Within ML-r2SCAN, Ca₅Rh₄Ir [No. 156] is found to have a modulus of elasticity in shear of 24.4 GPa.